Q: What does ML-DFT (r2SCAN) give for tetragonal Ir1 Si2 Y2 [P4/mbm]?
A: The bulk modulus is 123 GPa.

Task: estimate the ML-DFT (r2SCAN) result for YbGa2 [P63/mmc].
Answer: shear modulus 53 GPa

Task: estimate the ML-r²SCAN+rVV10 result for amorphous Si90K10 oxynitride with 47% N (remark: a learned potential made the glass).
Answer: Young's modulus 124 GPa

Q: What does ML-DFT (r2SCAN) give for orthorhombic Li2 Na1 Nb7 O19 [Pmmn]?
A: The estimated band gap is 2.7 eV.

Q: What does ML-DFT (r2SCAN) give for melt-quenched amorphous Al0.52Ta0.24Ga0.16Y0.08O1.74 (remark: a learned potential made the glass)?
A: The formation energy is -3.0 eV/atom.

Q: What does ML-r²SCAN0 give for monoclinic Ac5 Ir2 O12 [C2/m]?
A: The estimated band gap is 1.9 eV.

Task: estimate the ML-r²SCAN+rVV10 result for bilayer TiRuS4 (remark: this method failed a lab check).
Answer: work of separation 0.36 J/m²

Q: What does ML-DFT (r2SCAN) give for the (001) surface of NbAl10 [P4/nmm]?
A: The surface energy is 1.1 J/m2.

Q: What does ML-HSE06+SOC give for the interface of Ge0.3125Si0.6875 with Ge0.28125Si0.71875 on Ge(001) (remark: this method failed a lab check)?
A: The electron barrier from the first layer into the second is 0.0 eV.

Task: estimate the ML-DFT-PBEsol result for triclinic Ba6 Lu4 O16 [P-1].
Answer: estimated band gap 2.7 eV

Q: What does ML-DFT (r2SCAN) give for Ag3Sc3TiS8 [R-3m] (at 300 K)?
A: The isotopically pure lattice thermal conductivity is 0.9 W/(m K).

Task: estimate the ML-hybrid DFT (HSE06) result for KNa2Ge9P9 [Pca21].
Answer: estimated band gap 1.8 eV

Task: estimate the ML-r²SCAN with HSE06 band edges result for Rh2Sn/InAs (001) (remark: this method failed a lab check).
Answer: electron barrier -0.3 eV

Q: What does ML-r²SCAN+rVV10 give for orthorhombic As1 B6 Si2 [Pna21]?
A: The hole mass is 0.7 m_e.

Q: What does ML-r²SCAN+rVV10 give for cubic SrF2 (110) on TaN (10-11) (P-6m2), lattice match 2 (remark: this method failed a lab check)?
A: The work of separation is 1.6 J/m².

Q: What does ML-r²SCAN+rVV10 with HSE06 band edges give for a trigonal Te (10-10)/cubic PbTe (110) stack, lattice match 2?
A: The valence offset (film less substrate) is 0.2 eV.